However they are worded, all statements below give machine-learned estimates of the named method's results, not calculations or measurements. Some random noise has been added.

The value we adopt for the ML-predicted HSE06 binding energy of the complex (neutral defects, energy cost of separating the pair) of Be on Ti's site next to P on O's site in anatase TiO2 (I41/amd) is 3.5 eV.
If you need the relaxed work of separation (cost per unit area of detaching the film, with the impurity on the more favourable face) for the Cu (111)/ZrO2 (-111) (baddeleyite structure) stack with 1.1e15 atoms/cm² of sulfur between the layers (remark: not checked against measurements), ML-predicted r2SCAN gives 0.3 J/m².
What does ML-predicted HSE06 give for the pairing energy for neutral pair from neutral constituents (positive means attraction) of the niobium–cobalt complex (Nb_Ge–Coᵢ) in Ge (germanium)? 1.11 eV.
At the ML-predicted HSE06 level, the binding energy (positive if they attract) (between neutral defects) for a molybdenum-on-aluminum substitution paired with a lanthanum vacancy defect in rhombohedral LaAlO₃ is 2.13 eV.
Within the ML-predicted r2SCAN approximation, the work of separation for Nb (110) bonded to S-terminated Ti2SC (0001) (211 MAX type) with 9.0e14 atoms/cm² of sulfur in between (remark: not checked against measurements) takes the value 0.18 J/m².
Note on the HfSi2/SiGe (001) interface with antimony on a host lattice site (remark: an idealized interface): segregation energy with ML-predicted r2SCAN is -0.7 eV.
As for the As_Zn–Na_Zn pair in O1 Zn1, the binding energy of the complex for neutral defects (> 0 is attractive) with ML-predicted HSE06 comes out at about 2.9 eV.
In ML-predicted HSE06, the binding energy (positive if they attract) (between neutral defects) associated with an Al-on-W substitution next to a Si-on-W substitution in 2H-tungsten(IV) selenide (P6$_{3}$/mmc, hexagonal) is 1.1 eV.
Method: ML-predicted r2SCAN; property: relaxed interfacial work of separation; structure: the Ni (111)/ZrO2 (001) (tetragonal zirconia structure) interface with chlorine at 0.40 monolayer coverage (remark: not checked against measurements); value: 0.1 J/m².
The ML-predicted HSE06 association energy (neutral defects, positive if bound) for interstitial Na next to interstitial W in zinc-blende GaP (F-43m) is about 0.7 eV.
Applied to an interstitial chromium atom complexed with an interstitial nickel atom (Cr$_\text{i}$–Ni$_\text{i}$) in monoclinic Ga$_{2}$O$_{3}$, ML-predicted HSE06 gives the association energy for neutral pair from neutral constituents (positive if bound) as 1.3 eV.
